Estimates from a network trained on simulations for real and hypothetical materials (not first-principles results)

[ML-r²SCAN+rVV10] SrS (space group Pm-3m, #221), (100) slab: ionization potential = 5.30 eV
[ML-r²SCAN+rVV10] amorphous SiO2–ZrO2–BaO (70 mol% SiO2, 24 mol% ZrO2, 6 mol% BaO) (remark: a learned potential made the glass): density = 3.13 g/cm³
[ML-DFT-r2SCAN] Pt(Fe) alloy at 550 K: free energy of segregation to grain boundaries = 0.08 eV
[ML-HSEsol] PdAlPtIrZr2Li2 (space group R3m, #160): predicted band gap = 1.24 eV